# Values estimated by a neural network

When the hafnium oxide–crystalline TiVN2 interface is calculated with ML-r2SCAN meta-GGA (remark: a learned potential made the glass; this method failed a lab check), the effective work function is 3.88 eV.
When a-(TeO2)0.67(ZnO)0.28(TiO2)0.05 is calculated with ML-r²SCAN+rVV10 (remark: a learned potential made the glass), the Young's modulus is 49.3 GPa.
When LiSc2Zr3Pt4AuZn2Sn3 (I-4m2, no. 119) is calculated with ML-r²SCAN+rVV10, the predicted band gap is 0.63 eV.
We ran ML-r²SCAN+rVV10 on a-(TiO2)0.6(SiO2)0.289(Al2O3)0.111 (remark: a learned potential made the glass) and found that its formation energy is -3.17 eV/atom.
We ran ML-r²SCAN, quasi-harmonic to first order on YbFe2Co7Bi14O46 (Pmmm, no. 47) and found that its mean linear thermal expansion at 300 K by r2SCAN is 7.2 10⁻⁶/K.
We ran ML-r2SCAN meta-GGA on the (10-17) surface of Zr2SnN (R-3m) and found that its work function is 3.62 eV.
We ran ML-r²SCAN+rVV10 on platinum(001) on B-terminated yttrium diboride (0001) (remark: this method failed a lab check) and found that its work of separation is 5.32 J/m².
We ran ML-r2SCAN meta-GGA on Zr3Fe20B6(111) surface (Fm-3m, no. 225) and found that its adsorption energy of OH by r2SCAN is -1.75 eV.
When nickel(001) on Co-terminated cobalt monosilicide (111) is calculated with ML-r²SCAN+rVV10 (remark: this method failed a lab check), the work of separation is 4.22 J/m².
When Lu2ZnB4O10 (P21/c, no. 14) is calculated with ML-HSE06 hybrid DFT, the electronic permittivity is 3.32.
When the hafnium oxide–Al3Mg interface is calculated with ML-r2SCAN meta-GGA (remark: a learned potential made the glass), the unrelaxed work of separation is 2.01 J/m².
We ran ML-r2SCAN meta-GGA on a solid solution of strontium in silver at a temperature of 650 K and found that its free energy of segregation to grain boundaries is -0.89 eV.
We ran ML-r²SCAN+rVV10 with HSE06 band edges on an orthorhombic titanium monosilicide (001) contact on monoclinic strontium metasilicate (10-1) (remark: this method failed a lab check) and found that its electron barrier is 1.60 eV.
We ran ML-r²SCAN+rVV10 with HSE06 band edges on monolayer antimonene supported on silver(100) (remark: this method failed a lab check) and found that its electron barrier is 0.64 eV.
We ran ML-r2SCAN meta-GGA on TaIr on BeTe(001) and found that its interface energy is 1.48 J/m².
We ran ML-r²SCAN+rVV10 on an isolated V solute atom in Sb (R-3m, no. 166) and found that its heat of solution from its element is 1.04 eV.
When Sr15Ge3As4P2 (Pm) is calculated with ML-r2SCAN meta-GGA, the shear modulus is 21.3 GPa.
We ran ML-r²SCAN+rVV10 with HSE06 band edges on monolayer molybdenum disulfide supported on palladium(111) (remark: this method failed a lab check) and found that its electron barrier is 0.93 eV.
When Zr2IrPd6Au2(011) surface (Pmn21, no. 31) is calculated with ML-r2SCAN meta-GGA, the adsorption energy of F by r2SCAN is -1.49 eV.
We ran an ML model of the study of adsorption in HSE06+D4 (starting from r²SCAN's structures) on ThScCu4(100) surface (F-43m, no. 216) and found that its adsorption energy of CO by HSE06+D4 is -2.49 eV.
When CaSnAs2(110) surface (I-42d, no. 122) is calculated with ML-r2SCAN meta-GGA, the ionization energy is 4.70 eV.
We ran ML-r2SCAN meta-GGA on TiNi3Si2(131) surface (C2/m, no. 12) and found that its work function is 4.73 eV.
When orthorhombic Ag3Sn(001) on a tetragonal yttrium disilicide (001) substrate is calculated with ML-r²SCAN+rVV10 (remark: this method failed a lab check), the work of separation is 1.46 J/m².
We ran ML-r²SCAN+rVV10 on GaH3 (P21/c, no. 14) and found that its hole mass is 1.34 m_e.